Estimates for ideal, clean interfaces

compound; theory; remark; work of separation [J/m²]
BeTe (111)A/Mg2Si (111) interface; ML-estimated r²SCAN+rVV10; -; 0.94
HoRh (111)/Li2Te (111) interface; ML-estimated r²SCAN+rVV10; this method failed a lab check: work of separation; 1.48